Compound	Symmetry	Case	Functional	Remark	Result
double perovskite Sr2CaTeO6	-	Sr and Te on each other's sites, charge: 0	ML-r2SCAN	-	E_f (close antisite pair) 6.4 eV
WO3(010) (monoclinic tungsten trioxide type) covered by Os(0001)	-	-	ML-r²SCAN+rVV10	this method failed a lab check	W_sep 0.9 J/m²
(103)-oriented tetragonal RhPd2Zn3 surface	P4/mmm	-	ML-r2SCAN	-	vacuum work function 4.7 eV
MgSe2(100) with a ZnGeP2(100) overlayer	-	-	ML-r²SCAN+rVV10	this method failed a lab check	W_sep 0.9 J/m²
Cd2ScNbO6	P21/c	-	ML-r2SCAN	-	conduction-band effective mass 0.6 m0
Tm2O2Se	P-3m1	-	ML-r2SCAN	4f levels left out	predicted energy band gap 2.6 eV
orthorhombic Mg11Ir4In9	Cmmm	-	ML-r2SCAN	-	predicted energy band gap 0.0 eV
(112)-oriented orthorhombic ScHf2Rh surface	Immm	-	ML-r2SCAN	-	vacuum work function 3.9 eV
MgCd3Te4	Amm2	Fe on Mg's site	ML-r²SCAN+rVV10 with HSE06 band edges	further charges may be stable	(+/0) charge transition level above the VBM 0.4 eV
monoclinic Rb3KTl2I6	C2/m	-	ML-G0W0 with spin-orbit coupling	-	predicted energy band gap 5.0 eV
(11-20)-oriented rhombohedral LiTaO3 surface	R3c	-	an ML model of the study of adsorption in HSE06 (starting from r²SCAN's structures)	-	adsorption energy E_ads of OH calculated with the HSE06 hybrid functional 1.2 eV
NbNi3 on Si(111)	-	-	ML-r²SCAN with HSE06 band edges	this method failed a lab check	electron Schottky barrier 0.5 eV
orthorhombic Mg2VN3	Cmc21	Li substitutional on Mg	ML-DD-RSH-CAM	further charges may be stable	(0/−) charge transition level above the VBM 0.8 eV
KTiNbO5	Pnma	(010) surface, from the bulk band edges	ML-r2SCAN	-	ionisation energy 5.6 eV
tetragonal LuVO4	I41/amd	Mo substitutional on vanadium	ML-DD-RSH-CAM	further charges may be stable	(+/0) charge transition level above the VBM 4.5 eV
YAlO3(100) (orthorhombic perovskite type) covered by Ag(111)	-	-	ML-r²SCAN+rVV10 with HSE06 band edges	-	electron Schottky barrier 3.4 eV